These calculated values have been blurred a little, so none is exact

Formula; System; Method; Remark; +2/+1 transition level relative to the CBM (downward) [eV]
polar orthorhombic HfO2; substitutional Ta on the Hf site as a nearest neighbour of Mg at a site normally held by Hf; approximate HSE06; "the host may rearrange around Mg_Hf–Ta_Hf(+2); the host may rearrange around Mg_Hf–Ta_Hf(+1); a lower state of Mg_Hf–Ta_Hf(+2) may be missing"; 5.51